- AgMn2TiTm [I4/mmm, No. 139]: ML-DFT (r2SCAN) resistivity times mean free path along worst axis 31 ×10⁻¹⁶ Ω m²
- Hf3Fe8Sn [R3m]: ML-DFT (r2SCAN) resistivity times mean free path along worst axis 33 ×10⁻¹⁶ Ω m²
- Be3Gd4Ge4Mg3 [I4, No. 79]: ML-DFT (r2SCAN) resistivity times mean free path along worst axis 86 ×10⁻¹⁶ Ω m²
- NiAu2Si4 [C2/m]: ML-DFT (r2SCAN) resistivity times mean free path along worst axis 24 ×10⁻¹⁶ Ω m²
- O3Pt2Rh9Sc4 [R-3m, No. 166]: ML-DFT (r2SCAN) resistivity times mean free path along worst axis 40 ×10⁻¹⁶ Ω m²
- Co3CrP4 [Pm, No. 6]: ML-DFT (r2SCAN) resistivity times mean free path along worst axis 49 ×10⁻¹⁶ Ω m²
- Mn12Fe3Co3S16 [Imm2]: ML-DFT (r2SCAN) resistivity times mean free path along worst axis 312 ×10⁻¹⁶ Ω m²
- CaWB2 [Amm2]: ML-DFT (r2SCAN) resistivity times mean free path along worst axis 55 ×10⁻¹⁶ Ω m²
- Y2Ag2Au [I4/mmm]: ML-DFT (r2SCAN) resistivity times mean free path along worst axis 18 ×10⁻¹⁶ Ω m²
- Sr2Pt4Si2As [I-4m2]: ML-DFT (r2SCAN) resistivity times mean free path along worst axis 56 ×10⁻¹⁶ Ω m²
- Mg2RuB10 [Pbam]: ML-DFT (r2SCAN) resistivity times mean free path along worst axis 81 ×10⁻¹⁶ Ω m²
- Mg3Mn6Cu9Se28 [P21/c]: ML-DFT (r2SCAN) resistivity times mean free path along worst axis 83 ×10⁻¹⁶ Ω m²
- Al12MnNi [Amm2, No. 38]: ML-DFT (r2SCAN) resistivity times mean free path along worst axis 31 ×10⁻¹⁶ Ω m²
- NiSrTe4 [C2/m, No. 12]: ML-r2SCAN+rVV10 resistivity times mean free path along worst axis 67 ×10⁻¹⁶ Ω m²
- AsIn3Se2 [C2/m, No. 12]: ML-DFT (r2SCAN) resistivity times mean free path along worst axis 25 ×10⁻¹⁶ Ω m²
- Zr18Si2NiPt3 [Pbcm]: ML-DFT (r2SCAN) resistivity times mean free path along worst axis 36 ×10⁻¹⁶ Ω m²